A fitted model's guesses for known or invented materials.

Calculations on Zr2SiO6 (space group P2/c) with ML-r²SCANh, of the electrons alone, at long wavelengths yield a birefringence magnitude of 0.07.
With ML-r²SCAN+U shifted to the HSE06 gap, we obtain for Y3Al3Sc2O12 garnet an ideal solar cell efficiency for a 0.5 μm thick absorber with direct absorption only of 0 %.